Estimated by a model fitted to DFT

BAs (F-43m), Cr migration by the interstitial mechanism, zinc-blende, charge +3 by ML-HSE06 => migration barrier 2.16 eV
ZrSiO4 (I41/amd), Ga migration by the interstitial mechanism, zircon-type, charge -1 by surrogate HSE06 => migration barrier 0.56 eV
InGaZnO4 (No. 10), Sr at the Ga position adjacent to a Ga antisite on the Zn site, ordered arrangement of the alloy atoms by estimated HSE06 (remark: shallow levels aren't counted) => transition level ε(+1/0) measured down from the CBM 2.59 eV
HfZrO4 (Pc), Cr migration by the interstitial mechanism, ordered ferroelectric, charge +1 by estimated HSE06 => migration barrier 2.29 eV
monoclinic HfO2 (No. 14), O monovacancy adjacent to K at the Hf position by ML-estimated HSE06 => pair binding energy (K_Hf^{-3} + V_O^{+2} -> (K_Hf-V_O)^{-1}, > 0 is attractive) 3.14 eV
monoclinic ZrO2, Ni interstitial adjacent to the F interstitial by estimated HSE06 => pair binding energy (F_i^{0} + Ni_i^{+3} -> (F_i-Ni_i)^{+3}, > 0 is attractive) 0.34 eV
GeO2 (No. 136), migration of the C interstitial, rutile, 4+ charge state by ML-r²SCAN => migration barrier 1.28 eV
cubic Y2O3, Na interstitial adjacent to Ca at the Y position by surrogate HSE06 => pair binding energy (Ca_Y^{-1} + Na_i^{+1} -> (Ca_Y-Na_i)^{0}, > 0 is attractive) 0.48 eV
TaC (No. 225), Ge–vacancy pair moving on the Ta sublattice, rock-salt by ML-r²SCAN => migration barrier 4.33 eV
alpha-Al2O3 (No. 167), Ni interstitial adjacent to the Li interstitial by ML-predicted HSE06 => pair binding energy (neutral pair from neutral constituents, > 0 is attractive) 1.29 eV
beta-Ga2O3, Ga monovacancy adjacent to Mo at the Ga position by ML-HSE06 => pair binding energy (Mo_Ga^{+2} + V_Ga^{0} -> (Mo_Ga-V_Ga)^{+2}, > 0 is attractive) 1.69 eV
GaN, Ta at the Ga position adjacent to Ca at the Ga position by ML-estimated HSE06 => pair binding energy (neutral pair from neutral constituents, > 0 is attractive) 3.2 eV